However they are worded, all statements below give machine-learned estimates of the named method's results, not calculations or measurements. Some random noise has been added.

The binding energy (drop in energy from two distant neutral defects to one neutral pair) obtained with surrogate HSE06 for the As_S substitutional defect with Sb at a site normally held by S as its nearest neighbour in bulk 2H-MoS2 is about 0.4 eV.
The short answer is that the surrogate HSE06 association energy (energy released on pairing, with all species neutral) for the Cl interstitial with Cr occupying one Zr site as its nearest neighbour in zircon, ZrSiO4 is about 2.5 eV.
We report the surrogate HSE06 pairing energy (isolated neutral defects minus neutral pair, positive if bound) for the Ni interstitial and interstitial C on neighbouring sites in rutile TiO2 as 1.24 eV.
[surrogate HSE06] The neutral-pair binding energy for SiO2 (P3221) with a single Au atom replacing Si sitting right next to the O_i defect is 1.8 eV.
We report the surrogate HSE06 pair binding strength (energy by which the neutral pair lies below its separate neutral constituents) for the first-neighbour pair formed by Br on the O sublattice and a single Cr interstitial in crystalline InGaZnO4, with Ga and Zn ordered in rows as -0.99 eV.
The value we adopt for the surrogate HSE06 binding energy (drop in energy from two distant neutral defects to one neutral pair) of an interstitial S atom and the As-on-N substitution side by side in wurtzite AlN is 0.63 eV.
Note that the surrogate HSE06 pair binding energy for the F-on-Se substitution as a nearest neighbour of interstitial Zr in WSe2 (P63/mmc) (remark: all defects neutral) is 2.29 eV.
Property: pairing energy (isolated neutral defects minus neutral pair, positive if bound); system: CeO2 (Fm-3m) with an extra Ti atom between lattice sites sitting right next to Bi occupying one Ce site; surrogate HSE06 value: 1.9 eV.
